Surrogate-model predictions

tetragonal TiAl(110)/cubic KCl(100) interface / ML-r2SCAN+rVV10 (remark: this method failed a lab check: work of separation) / work of separation: 0.28 J m⁻²
AlB2-type ThNi₂(101̄0)/trigonal Ag₂BaS₂(101̄1) interface / ML-r2SCAN+rVV10 (remark: this method failed a lab check: work of separation) / work of separation: 1.64 J m⁻²
cubic GaP(110)/triclinic CaGe₂O₅(010) interface / ML-r2SCAN+rVV10 / work of separation: 0.63 J m⁻²
orthorhombic SrNbO₃(101)/tetragonal PbTiO₃(100) interface / ML-r2SCAN+rVV10 (remark: this method failed a lab check: work of separation) / work of separation: 3.13 J m⁻²
cubic LaZn(110)/cubic HoTl(110) interface / ML-r2SCAN+rVV10 / work of separation: 2.07 J m⁻²
Cmcm HfGe2(001) on P-3m1 SrMg2Bi2(10-11) / ML-r2SCAN+rVV10 (remark: this method failed a lab check: work of separation) / work of separation: 0.97 J m⁻²
Ni(111) on KCl(110) (rock salt structure) / ML-r2SCAN+rVV10 (remark: this method failed a lab check: a work of adhesion's change between two substrates) / work of separation: 0.57 J m⁻²
orthorhombic Hf₃AlN(001)/tetragonal KAgO(101) interface / ML-r2SCAN+rVV10 (remark: this method failed a lab check: work of separation) / work of separation: 1.9 J m⁻²
CsCl-type PrCd(100)/hexagonal Mg(101̄0) interface / ML-r2SCAN+rVV10 / work of separation: 1.53 J m⁻²
cubic CuBr(110)/tetragonal BaTiO₃(110) interface / ML-r2SCAN+rVV10 / work of separation: 0.8 J m⁻²
Fd-3m LuIr2(100) on P-4m2 AlInAs2(001) [zincblende (100)] / ML-r2SCAN+rVV10 (remark: this method failed a lab check: work of separation) / work of separation: 2.31 J m⁻²
cubic BaMoO₃(110)/CsCl-type TbZn(110) interface / ML-r2SCAN+rVV10 / work of separation: 2.17 J m⁻²